Approximate values: calculated results with some random noise added.

Approximate r²SCAN predicts the lowest energy found at a separation of 4.01 Å relative to the nearest-neighbor pair (charge state 0) for B on Ge's site next to Bi on Ge's site in diamond-cubic Ge (Fd-3m) to be 0.25 eV.
The approximate HSE06 functional places the binding energy of the complex (positive means attraction) for n-type limit, EF = Ec for a complex of an oxygen interstitial and boron on a lattice site (O_i–B_Ge) in alpha-germanium at 0.7 eV.
Approximate HSE06 binding energy of the complex (positive means attraction) for neutral pair from neutral constituents for Be on B's site next to a vacancy of As in cubic BAs (F-43m) (remark: Be_B–v_As can rearrange into a lower defect; v_As(0) can rearrange into a lower defect): about 2.43 eV.
For the Al0.25Ga0.75As0.25Sb0.75/AlSb heterojunction, pseudomorphic on AlSb(001), the CBO (second layer relative to the first layer) expected from approximate HSE06 + SOC is 0.52 eV.
Approximate HSE06 puts the binding energy of the complex (positive means attraction) for (C_O-Cl_O)^{+1} formed from C_O^{0} + Cl_O^{+1} for a complex of a chlorine dopant on an oxygen site and a carbon dopant on an oxygen site (Cl_O–C_O) in alpha-alumina at about 0.6 eV.
The binding energy of the complex (positive means attraction) for neutral pair from neutral constituents for a complex of a phosphorus dopant on a germanium site and a boron dopant on a silicon site (P_Ge–B_Si) in zinc blende Si0.5Ge0.5 (ordered mixed crystal) (remark: B_Si–P_Ge(0) can rearrange into a lower defect; B_Si(-1) can rearrange into a lower defect), according to approximate HSE06, is about 1.3 eV.
If you need the free energy of grain boundary segregation for Ni in the Cu matrix (T = 400 K), approximate r²SCAN gives -0.1 eV.
With exchange and correlation described by approximate HSE06, the acceptor ionization energy (0/−1) for a complex of a missing carbon atom and an aluminum dopant on a silicon site (v_C–Al_Si) in 4H-silicon carbide is about 2.4 eV.
The approximate r²SCAN prediction for the lowest energy found at a separation of 3.89 Å relative to the nearest-neighbor pair (charge state 0) of N on O's site next to O on N's site in Si2N2O (Cmc21) is about 0.31 eV.
This section concerns a complex of a magnesium dopant on a titanium site and an aluminum dopant on a titanium site (Mg_Ti–Al_Ti) in anatase titanium dioxide (remark: the host may rearrange around Al_Ti–Mg_Ti(0)), whose binding energy of the complex (positive means attraction) for neutral pair from neutral constituents in approximate HSE06 is 1.4 eV.
For the energy per unit area to separate the interface into unrelaxed slabs for monolayer MoSSe (S side down) on VTe2, the approximate r²SCAN+rVV10 value is 0.26 J m⁻².
The entry for Ge on Si's site next to a vacancy of N in β-Si3N4 (P63/m) records the approximate HSE06 binding energy of the complex (positive means attraction) for neutral pair from neutral constituents as about 0.8 eV.
